README: all listed values are machine-learned estimates of what the stated method would give and should not be cited as calculations or measurements. Some random noise has been added.

Going by ML-estimated r2SCAN+rVV10, the relaxed adhesion energy (work per area to split the interface, minimized over which surface keeps the impurity) for an interface holding B at an areal density of 10.9 nm^-2 between Au(111) and Mo-ended rhombohedral MoB2-type MoB2(0001) (remark: this method has passed no lab check, and failed one on pairs that react) should be 2.81 J/m2.
With ML-estimated r2SCAN, the segregation energy (energy change on moving the dopant from inside the semiconductor to its most stable interface site) for an interface between VCoSi (relaxed from COD 8102916) and Si(111) containing the N_i defect (remark: an idealized interface) is -1.86 eV.
Our ML-estimated HSE06 estimate of the pair binding strength (energy by which the neutral pair lies below its separate neutral constituents) for Ge with the Cu-on-Ge substitution sitting right next to an extra Cl atom between lattice sites is 1.1 eV.
The ML-estimated r2SCAN prediction for the dopant segregation energy (best interface site relative to the semiconductor interior, negative if the interface is preferred) of an extra Cu atom between lattice sites at the boundary between Si(001) and a film of amorphous ErLaO3 (remark: an idealized interface; a learned potential made the glass) is -1.0 eV.
